Formula, Theory, Grain boundary segregation free energy [eV]
Al(O) alloy at 500 K, ML-r²SCAN, -0.34
S in an hcp Co matrix (T = 600 K), ML-r²SCAN, -0.95
Ag(Y) alloy at 450 K, ML-r²SCAN, -0.45
Cu(Ga) alloy at 900 K, ML-r²SCAN, -0.22
Ti in Ru at 900 K, ML-r²SCAN, -0.28
B in Rh at 600 K, ML-r²SCAN, -1.18
Al(Sc) alloy at 700 K, ML-r²SCAN, -0.37
Zr in Pt at 450 K, ML-r²SCAN, -0.23
Mo(Mg) alloy at 600 K, ML-r²SCAN, -0.52
Ni(O) alloy at 800 K, ML-r²SCAN, -1.28
Al(Nb) alloy at 400 K, ML-r²SCAN, -0.39
Rh(C) alloy at 400 K, ML-r²SCAN, -0.79
Ag(H) alloy at 500 K, ML-r²SCAN, 0.00
W(S) alloy at 800 K, ML-r²SCAN, -2.89
Ag(Zr) alloy at 650 K, ML-r²SCAN, -0.14
Ta(La) alloy at 500 K, ML-r²SCAN, -1.36
Ru(Te) alloy at 600 K, ML-r²SCAN, -1.02
Mo(Co) alloy at 600 K, ML-r²SCAN, -1.05
In in Mo at 550 K, ML-r²SCAN, -0.94
Ag(Tc) alloy at 750 K, ML-r²SCAN, -0.03
Cu(As) alloy at 800 K, ML-r²SCAN, -0.58
Pt(Ir) alloy at 550 K, ML-r²SCAN, 0.04
Li in Al at 550 K, ML-r²SCAN, -0.22
Pt(C) alloy at 400 K, ML-r²SCAN, -0.40
Cu(I) alloy at 450 K, ML-r²SCAN, -1.31
Ti(O) alloy at 450 K, ML-r²SCAN, -0.12
Ti in Ta at 750 K, ML-r²SCAN, -0.40
Pd(Ta) alloy at 500 K, ML-r²SCAN, -0.06
H in Ti at 650 K, ML-r²SCAN, 0.01
Au(Cu) alloy at 450 K, ML-r²SCAN, -0.14
Au(Tc) alloy at 400 K, ML-r²SCAN, -0.12